Machine-learning estimates, not calculations

According to estimated HSE06, a complex of the Be_C substitutional defect and Ga on the C sublattice at nearest-neighbour separation in C (Fd-3m) has a charge-conserving binding energy for Be_C(0) + Ga_C(-1) → Be_C–Ga_C(-1) of 3.85 eV.
According to surrogate HSE06, the Ga vacancy and the Hf-on-Ga substitution on neighbouring sites in zinc-blende GaAs has a binding energy of the 0 complex of 0.56 eV.
At the estimated HSE06 level, interstitial Ni next to one Cr atom in an interstitial position in diamond cubic Si (Fd-3m) shows a binding energy in the neutral charge state of 0.3 eV.
At the ML-predicted HSE06 level, a complex of germanium replacing a silicon atom and interstitial lithium in zinc-blende SiC shows an energy lowering upon pairing, Ge_Si(0) + Li_i(+1) → Ge_Si–Li_i(+1) of 0.07 eV.